Approximate values from a learned model for real and hypothetical materials

With ML-r²SCAN+U, we obtain for Cr3PNO10 (space group P4_2nm, #102) a K0 of 108 GPa.